Properties predicted by machine learning for possibly hypothetical materials:

LaAcO4 in C2/m, temperature: 300 by ML-DFT (r2SCAN) -> lattice contribution to the thermal conductivity at 300 K (directional average, single isotope per element, r2SCAN + BTE) 6.9 W/(m K)
Mg2TiAl8Ge2O20 in R3m, at 300 K by ML-DFT (r2SCAN) -> isotope-pure lattice thermal conductivity (LTC) 16.0 W/(m K)
CuBa2P2O8 in P-1, evaluated at temperature T = 300 K by ML-DFT (r2SCAN) -> isotope-pure lattice thermal conductivity (LTC) 2.91 W/(m K)
AlYSe2S in C2, evaluated at temperature T = 300 K by ML-r²SCAN+rVV10 -> isotope-pure lattice thermal conductivity (LTC) 1.94 W/(m K)
Zn2MgSe3 in Cc by ML-DFT (r2SCAN) -> lattice contribution to the thermal conductivity at 300 K (directional average, single isotope per element, r2SCAN + BTE) 12.0 W/(m K)
Nb2MoAt7S in C2/m, at 300 K by ML-r²SCAN+rVV10 -> isotope-pure lattice thermal conductivity (LTC) 1.81 W/(m K)
Ga2Sc4As3N3 in Cc by ML-DFT (r2SCAN) -> lattice contribution to the thermal conductivity at 300 K (directional average, single isotope per element, r2SCAN + BTE) 5.0 W/(m K)
MgSrTe2 in R-3m by ML-DFT (r2SCAN) -> lattice contribution to the thermal conductivity at 300 K (directional average, single isotope per element, r2SCAN + BTE) 2.31 W/(m K)